Surrogate-model predictions

surrogate r2SCAN+rVV10 run on Cmcm LaRh(111)/P3_221 SiO2(10-11) (remark: this method failed a lab check: work of separation) finished: ideal work of separation (W_sep) = 2.84 J/m²
surrogate r2SCAN+rVV10 run on I4/mcm CsN3(100) on Fm-3m CaF2(111) finished: ideal work of separation (W_sep) = 0.35 J/m²
surrogate r2SCAN+rVV10 run on Ag(001) in contact with MgSiN2(100) (remark: this method failed its lab check) finished: separation work = 1.3 J/m²
surrogate r2SCAN+rVV10 run on Fm-3m PaN(100) on Fm-3m La(111) finished: ideal work of separation (W_sep) = 2.11 J/m²
surrogate r2SCAN+rVV10 run on P6/mmm TaB2(10-12)/R-3m RbLaS2(10-14) (remark: this method failed a lab check: work of separation) finished: ideal work of separation (W_sep) = 1.48 J/m²
surrogate r2SCAN+rVV10 run on Fm-3m YP(100)/Pnma Sr2Ge(001) (remark: this method failed a lab check: work of separation) finished: ideal work of separation (W_sep) = 0.85 J/m²
surrogate r2SCAN+rVV10 run on P6_3/mmc Mo2GaC(10-10)/P-3m1 Co2AlSi2(11-20) finished: ideal work of separation (W_sep) = 2.15 J/m²
surrogate r2SCAN+rVV10 run on I-43m Pd16S7(110)/Im-3m Cr(110) finished: ideal work of separation (W_sep) = 3.93 J/m²